{"formula": "Pt (111) deposited on Sr3Ti2O7 (001)", "xc": "ML-r2SCAN+rVV10", "remark": "this method failed a lab check", "work of separation (WoS) [J/m²]": 1.25}